Surrogate-model predictions

Fm3̄m Al(100) with an I4/mmm MoSi₂(001) overlayer | ML-r²SCAN+rVV10 | work per unit area to separate the interface into two free surfaces: 2.36 J m-2
P6₃/mmc MoSe₂(0001) with a P3₁21 BaZnO₂(0001) overlayer | ML-r²SCAN+rVV10 | work per unit area to separate the interface into two free surfaces: 0.39 J m-2
molybdite-structured MoO₃(100)/Re(0001) interface | ML-r²SCAN+rVV10 (remark: this method failed a lab check: a work of adhesion's change between two substrates) | reversible work per unit area to separate the interface into two free surfaces: 1.33 J m-2
P2₁ HfZrO₄(001) [ferroelectric hafnia (100)] with a P6₂22 TaGe₂(101̄0) overlayer | ML-r²SCAN+rVV10 (remark: this method failed a lab check: work of separation) | work per unit area to separate the interface into two free surfaces: 1.63 J m-2